Machine-learning estimates, not calculations

{"formula": "CuZn(110) in contact with BeAl2O4(101) (olivine structure)", "xc": "estimated r²SCAN+rVV10", "remark": "this method failed a lab check: a work of adhesion's change between two substrates", "interfacial cleavage energy [J m⁻²]": 0.88}
{"formula": "Zr5Ge3(10-10) on ZrW2(100)", "xc": "estimated r²SCAN+rVV10", "work of separation (WoS) [J m⁻²]": 4.59}
{"formula": "P6222 TaGe2(10-10) on P63/mmc Cr2AlC(0001)", "xc": "estimated r²SCAN+rVV10", "work of separation (WoS) [J m⁻²]": 4.13}
{"formula": "P213 CoSi(100) on I4/mcm SrS2(001)", "xc": "estimated r²SCAN+rVV10", "remark": "this method failed a lab check: work of separation", "work of separation (WoS) [J m⁻²]": 2.18}
{"formula": "Ag3PS4(100) on ThSiO4(100)", "xc": "estimated r²SCAN+rVV10", "work of separation (WoS) [J m⁻²]": 0.75}
{"formula": "Sn(100) on YGa2(11-20)", "xc": "estimated r²SCAN+rVV10", "work of separation (WoS) [J m⁻²]": 1.49}
{"formula": "t-ZrO2(001) on MgTa2O6(101)", "xc": "estimated r²SCAN+rVV10", "work of separation (WoS) [J m⁻²]": 1.54}
{"formula": "Mo(110) in contact with ZrO2(001) (baddeleyite structure)", "xc": "estimated r²SCAN+rVV10", "remark": "this method failed a lab check: a work of adhesion's change between two substrates", "interfacial cleavage energy [J m⁻²]": 2.23}
{"formula": "Pm-3m TmIn3(100) on P4/mmm TiAl(001)", "xc": "estimated r²SCAN+rVV10", "work of separation (WoS) [J m⁻²]": 3.43}
{"formula": "YMg(100) on Fe4N(111)", "xc": "estimated r²SCAN+rVV10", "work of separation (WoS) [J m⁻²]": 3.16}
{"formula": "In(101) on Ca3WO6(001)", "xc": "estimated r²SCAN+rVV10", "remark": "this method failed a lab check: work of separation", "work of separation (WoS) [J m⁻²]": 0.88}
{"formula": "Pb(100) on AcOBr(001)", "xc": "estimated r²SCAN+rVV10", "remark": "this method failed a lab check: work of separation", "work of separation (WoS) [J m⁻²]": 0.19}